Estimates, from a fitted model

# ML-estimated Debye temperature [kelvin]; ML-estimated bulk modulus [GPa]; ML-estimated thermal conductivity [W/m·K]; ML-estimated shear modulus G [GPa]; ML-estimated formation enthalpy [eV/atom]
Fe₄Cs₇Se₈ 138 18.4 1.0 8.2 -1.1
LuAgAu2Al2 [F-43m] 220 113 22 37.1 -0.58
CdFe₆Sn₆ 324 101 7.8 54 -0.03
Ag₀.₀₅Zr₀.₉₅Dy₀.₀₅Te₃ 182 40.3 6.1 19.6 -0.9
Ti₂AgO₄ [#227] 404 153 2.5 44.0 -2.7
Pd₇In₁₆Ti₆ 246 106 10 42.5 -0.46
Mo₀.₀₁Nb₂₀.₃₉Ru₅.₇Ge₃.₉ [#136] 415 222 14 99 -0.34
GdAl 284 60 10 38.7 -0.48
Ca8LaCo21P17 470 124 7.2 77 -0.8
SmNaSe₂ 239 39.1 2.4 24.6 -1.9
Ti₃Ge 375 119 13 62 -0.48
Mg₃Lu 302 45.9 49 27.8 -0.08
BaCrP₂Ru [#139] 322 75 9 50.1 -0.9
YBa 149 18.1 11 10.4 -0.01
Si3SO8 443 30.8 3.9 24.4 -2.5
GeCo₂Se₄ 261 66 2.1 33.0 -0.39
Os₄YbAs₁₂ 329 144 3.7 74 -0.39
TaHfTiN₃ 538 302 22 171 -1.6
Ga₃Sc₀.₇₉Y₀.₂₁ [#221] 300 81 41 39.2 -0.55
Re₀.₂₂Mo₀.₇₈ 409 290 31 128 0.00
Ba2TmAu4O8 243 107 4.6 35.8 -1.6
LaFeAsO₀.₉₁F₀.₀₉ [#129] 314 88 3.2 44.3 -2.0
Ga₁₂MnTb₄ [#229] 318 84 18 51 -0.56
Pt0.05Mg0.95Pd1.25Sb 256 92 24 32.7 -0.67